Surrogate-model predictions

formula	method	remark	work of interfacial separation [J m-2]
TiS₃(001) (P2₁/m) covered by Nb₃Sn(110) (Pm-3n)	surrogate r²SCAN+rVV10	this method failed a lab check: work of separation	3.5
GdTaO₄(010) (P2/c) covered by CaZn₂As₂(10-11) (P-3m1)	surrogate r²SCAN+rVV10	-	0.6